Estimated by a model fitted to DFT

According to ML-r2SCAN+rVV10, P63/mmc Na3As(0001) on R-3m Bi2Se3(0001) has an interface separation energy of 0.47 J/m^2.